Estimated by a model fitted to DFT

CoAl(110) on a WSi2(110) substrate by surrogate r²SCAN+rVV10 (remark: this method has passed no lab check, and failed one on pairs that react) -> work of separation 4.1 J/m²